Wherever a method is named below, the value is a machine-learned estimate of what it would give, not a calculation or measurement. Some random noise has been added.

Result for Sn at a site normally held by Ge in the first coordination shell of one B atom in an interstitial position in SiGe (F-43m), ML-HSE06 level, neutral-state binding energy: 0.4 eV.
In ML-HSE06, the neutral-pair binding energy (positive when the pair is more stable than its separate neutral parts) associated with Co on a host lattice site with an interstitial Al atom as its nearest neighbour in germanium is 2.38 eV.
This section concerns Zn at an interstitial site adjacent to the O-on-F substitution in CaF2 (Fm-3m), whose pair stabilization energy (energy saved by combining two neutral defects into a neutral complex) in ML-HSE06 is 6.57 eV.
Modelling N substituting for Si at the Si(110) face beneath a layer of CuTe (remark: an idealized interface) with ML-r2SCAN, one finds that the segregation energy (minimum dopant energy over interface sites minus its energy within the semiconductor) is -3.3 eV.
